monoclinic Ti2NiPt in P2, monoclinic by ML-r2SCAN -> formation energy from the elements -0.68 eV atom⁻¹
rhombohedral La12GaNi9Pt9 in R3c, rhombohedral by ML-r2SCAN -> formation energy from the elements -0.80 eV atom⁻¹
rhombohedral IrSeO in R3, rhombohedral by ML-r2SCAN -> formation energy from the elements -0.46 eV atom⁻¹
orthorhombic MoS5 in Cmcm, orthorhombic by ML-r2SCAN+D4 -> formation energy from the elements -0.34 eV atom⁻¹
orthorhombic SrRh2SiGa in Cmcm, orthorhombic by ML-r2SCAN -> formation energy from the elements -0.82 eV atom⁻¹
monoclinic KHPb2O5 in P21, monoclinic by ML-r2SCAN -> formation energy from the elements -1.20 eV atom⁻¹
orthorhombic Ti3NIr2Zn2Al in Amm2, orthorhombic by ML-r2SCAN -> formation energy from the elements -0.90 eV atom⁻¹
Sr35ZnO36 in P3m1 by ML-r2SCAN0 -> formation energy from the elements -2.88 eV atom⁻¹
orthorhombic HoNi2Ru in Pmmn, orthorhombic by ML-r2SCAN -> formation energy from the elements -0.27 eV atom⁻¹
tetragonal Ca15Mg21Sn8Pt14 in P-4m2, tetragonal by ML-r2SCAN -> formation energy from the elements -0.76 eV atom⁻¹
rhombohedral Sc6CRu in R-3, rhombohedral by ML-r2SCAN -> formation energy from the elements -0.32 eV atom⁻¹
Cu6Pd2Ag in R-3m by ML-r2SCAN -> formation energy from the elements -0.02 eV atom⁻¹
orthorhombic Ca7Sm2CoB8 in Cmmm, orthorhombic by ML-r2SCAN -> formation energy from the elements -0.27 eV atom⁻¹
Ti6ZnSb in Pm-3 by ML-r2SCAN -> formation energy from the elements -0.25 eV atom⁻¹
monoclinic Y3VO in C2/m, monoclinic by ML-r2SCAN+rVV10 -> formation energy from the elements -1.16 eV atom⁻¹
orthorhombic P3Se in Cmcm, orthorhombic by ML-r2SCAN+rVV10 -> formation energy from the elements 0.05 eV atom⁻¹
Zn3TeS2 in Cc by ML-r2SCAN+rVV10 -> formation energy from the elements -0.79 eV atom⁻¹
hexagonal Sr4MgSiTe2Se in P63/mmc, hexagonal by ML-HSE06+D3 -> formation energy from the elements -1.49 eV atom⁻¹
monoclinic Sr3Ca3SbAs3 in P21/m, monoclinic by ML-r2SCAN+rVV10 -> formation energy from the elements -1.32 eV atom⁻¹
Na2Cr2CeS6 in C2/m by ML-r2SCAN -> formation energy from the elements -1.44 eV atom⁻¹
monoclinic YSbSe4 in P21/c, monoclinic by ML-r2SCAN+rVV10 -> formation energy from the elements -1.00 eV atom⁻¹
monoclinic Nb2PdSi2 in C2/m, monoclinic by ML-r2SCAN -> formation energy from the elements -0.68 eV atom⁻¹
triclinic Ba8Cd8Sn16P31N in P1, triclinic by ML-HSEsol -> formation energy from the elements -0.40 eV atom⁻¹
tetragonal Ag2InAlSe4 in I-4, tetragonal by ML-HSE06+D3 -> formation energy from the elements -0.60 eV atom⁻¹